# Estimates from a network trained on simulations for real and hypothetical materials (not calculations)

Calculations on dilute-limit S incorporation in lanthanum [P6_3/mmc] with ML-r²SCAN yield a heat of solution from its element of -2.73 eV.